Calculated results with some random noise added

approximate HSE06 gives the (v_O–v_Hf) defect complex in ferroelectric orthorhombic hafnium oxide (remark: the host may rearrange around v_Hf–v_O(+1); the host may rearrange around v_Hf–v_O(0)) a (+/0) defect level above the top of the valence band of 1.34 eV.
approximate HSE06 gives the (Mg_Si–Ge_Si) defect complex in 4H-silicon carbide an E_bind (positive if bound) for neutral defects of -0.07 eV.
approximate HSE06 predicts that the (H_i–Cl_O) defect complex in alpha-alumina (remark: a lower state of Cl_O–H_i(+3) may be missing) has a (3+/2+) defect level above the top of the valence band of 0.82 eV.
approximate HSE06 predicts that a vanadium interstitial defect next to a substitutional Au impurity in c-silicon has an E_bind (positive if bound) for Au_Si′ + vanadium_i• -> (Au_Si–vanadium_i)× of 1.73 eV.
approximate r²SCAN gives S migration by the interstitial mechanism in BN (space group P63/mmc) (hexagonal, charge -2) a ΔE_m for migration in the (0 0 1) plane of 0.99 eV.
approximate HSE06 gives Hf on Al's site next to S on N's site in wurtzite AlN (space group P63mc) an E_bind (positive if bound) for Hf_Al• + S_N• -> (Hf_Al–S_N)•• of -0.38 eV.
approximate r²SCAN predicts that Cr migration by the interstitial mechanism in Ga2O3 (space group C2/m) (β-phase, charge +3, unpaired electrons: 3) (remark: In r2SCAN a form with the displaced host atom further from the guest, or the host further rearranged, lies up to 0.3 eV below the lowest compact form; By the program's test, r2SCAN's top is a crossing of two electronic states, and not a smooth saddle) has a migration energy (E_m) parallel to [0 0 1] of 1.24 eV.
approximate HSE06 gives the (v_Si–As_Si) defect complex in α-quartz silica (remark: As_Si–v_Si(-1) has rearranged away from the named sites; the host may rearrange around As_Si–v_Si(-1)) an E_bind (positive if bound) for Fermi level in the middle of the gap of 2.72 eV.
approximate HSE06 gives the (N_O–N_O) defect complex in monoclinic IGZO (InGaZnO4) (space group P2/m) (ordered alloy) (remark: the host may rearrange around N_O(+2)) an E_bind (positive if bound) for N_O× + N_O•• -> (N_O–N_O)•• of 2.56 eV.
approximate HSE06 predicts that the (Ti_Zr–Si_Zr) defect complex in monoclinic zirconia (space group P21/c) (remark: the host may rearrange around Si_Zr–Ti_Zr(+3); the host may rearrange around Ti_Zr(+2)) has an E_bind (positive if bound) for Fermi level at the host's own trapped hole's level of 0.04 eV.